# Values estimated by a neural network for known or invented materials

P213 RuSi(110) on P21 Te2O5(001)
functional: ML-r2SCAN+rVV10
remark: this method failed a lab check
work of separation (WoS): 1.82 J/m2

R-3m SrCN2(01-12) on P-4m2 InGaP2(001) [zincblende (100)]
functional: ML-r2SCAN+rVV10
remark: this method failed a lab check
work of separation (WoS): 0.77 J/m2

hexagonal NdGa2(10-11) with a tetragonal NbP(001) overlayer
functional: ML-r2SCAN+rVV10
remark: this method failed a lab check
work of separation (WoS): 3.13 J/m2

P-1 Ca2V2O7(101) on P41212 SiO2(101), fit 2
functional: ML-r2SCAN+rVV10
remark: this method failed a lab check
work of separation (WoS): 1.89 J/m2

scheelite-type CaWO4(101) with a body-centered cubic K(110) overlayer
functional: ML-r2SCAN+rVV10
remark: this method failed a lab check
work of separation (WoS): 0.63 J/m2

P213 CoSi(100) on Pnnm Bi2O2S(021)
functional: ML-r2SCAN+rVV10
remark: this method failed a lab check
work of separation (WoS): 1.21 J/m2

Pnma Co2Si(100) on Pca21 HfO2(210)
functional: ML-r2SCAN+rVV10
remark: this method failed a lab check
work of separation (WoS): 2.27 J/m2

cubic AlAs(110) with a body-centered tetragonal Pa(101) overlayer
functional: ML-r2SCAN+rVV10
remark: this method failed a lab check
work of separation (WoS): 2.10 J/m2

half-Heusler TmNiSb(100) with a body-centered cubic Na(110) overlayer
functional: ML-r2SCAN+rVV10
remark: this method failed a lab check
work of separation (WoS): 1.08 J/m2

C11b TaNi2(110) with a Mn5Si3-type Ti5Si3(0001) overlayer
functional: ML-r2SCAN+rVV10
remark: this method failed a lab check
work of separation (WoS): 4.23 J/m2

cubic CsAu(110) with a K2NiF4-type Ba2ZrS4(110) overlayer
functional: ML-r2SCAN+rVV10
remark: this method failed a lab check
work of separation (WoS): 0.58 J/m2

zinc-blende AgI(110) with a monoclinic Pd7Se2(001) overlayer
functional: ML-r2SCAN+rVV10
remark: this method failed a lab check
work of separation (WoS): 1.09 J/m2

I41/amd TiO2(101) on Fm-3m CdF2(111)
functional: ML-r2SCAN+rVV10
remark: this method failed a lab check
work of separation (WoS): 0.96 J/m2

P63/mmc Ti(0001) on P63mc CdBr2(0001) [4H polytype]
functional: ML-r2SCAN+rVV10
remark: this method failed a lab check
work of separation (WoS): 1.25 J/m2

F-43m GaP(110) on I4/mmm Gd2BiO2(103)
functional: ML-r2SCAN+rVV10
remark: this method failed a lab check
work of separation (WoS): 0.87 J/m2

tetragonal CdSiAs2(110) with a face-centered cubic Pd(111) overlayer
functional: ML-r2SCAN+rVV10
remark: this method failed a lab check
work of separation (WoS): 2.76 J/m2

cubic LaZn(110) with a t-HfO2(001) overlayer
functional: ML-r2SCAN+rVV10
remark: this method failed a lab check
work of separation (WoS): 1.91 J/m2

tetragonal BaTiO3(110) with a cubic Mg2Si(110) overlayer
functional: ML-r2SCAN+rVV10
remark: this method failed a lab check
work of separation (WoS): 1.61 J/m2

Fm-3m TiN(100) on P-3m1 La2O2S(0001)
functional: ML-r2SCAN+rVV10
remark: this method failed a lab check
work of separation (WoS): 0.98 J/m2

cubic ZrN(100) with a hexagonal Ti(0001) overlayer
functional: ML-r2SCAN+rVV10
remark: this method failed a lab check
work of separation (WoS): 3.27 J/m2

orthorhombic Sc2S3(001) with a tetragonal MgF2(101) overlayer
functional: ML-r2SCAN+rVV10
remark: this method failed a lab check
work of separation (WoS): 0.71 J/m2

tetragonal CrO2(110) with a defect chalcopyrite ZnAl2Te4(100) overlayer
functional: ML-r2SCAN+rVV10
remark: this method failed a lab check
work of separation (WoS): 0.72 J/m2

hexagonal Ru2B3(10-11) with a cubic YZn(110) overlayer
functional: ML-r2SCAN+rVV10
remark: this method failed a lab check
work of separation (WoS): 3.71 J/m2

orthorhombic CaBr2(110) with a B1 NaH(100) overlayer
functional: ML-r2SCAN+rVV10
remark: this method failed a lab check
work of separation (WoS): 0.12 J/m2